# Approximate values from a learned model for real and hypothetical materials (not simulated directly)

Compound	Method	Remark	Interface separation energy [J/m^2]
CdTe (111)B on PbCl₂ (101)	ML-r²SCAN+rVV10	this method failed a lab check	0.38
IrO₂ (100) on CaCd₂As₂ (0001)	ML-r²SCAN+rVV10	this method failed a lab check	1.46
YBO₃ (100) on InGaP₂ (100) [zincblende (110)]	ML-r²SCAN+rVV10	this method failed a lab check	1.02
Ge (110) on CuInSe₂ (101)	ML-r²SCAN+rVV10	this method failed a lab check	1.19
VIr₃ (110) on SrS (100)	ML-r²SCAN+rVV10	this method failed a lab check	1.65
RbLaS₂ (101̄4) on NdCd (100), fit 2	ML-r²SCAN+rVV10	this method failed a lab check	1.12
BaCu₂O₂ (100) on rhombohedral LaAlO₃ (0001)	ML-r²SCAN+rVV10	this method failed a lab check	1.24
Pca21 PtGeSe(010) on Fd-3m La2Sn2O7(100)	ML-r²SCAN+rVV10	this method failed a lab check	0.86
LaGa₂ (0001) on SrO (100)	ML-r²SCAN+rVV10	this method failed a lab check	0.97
P63/mmc K3As(0001) on R-3m AgScO2(0001)	ML-r²SCAN+rVV10	this method failed a lab check	1.99
RuAl (100) on KNbO₃ (010), fit 3	ML-r²SCAN+rVV10	this method failed a lab check	1.64
ZrB₁₂ (100) on Nb₃Sn (110), fit 3	ML-r²SCAN+rVV10	this method failed a lab check	5.54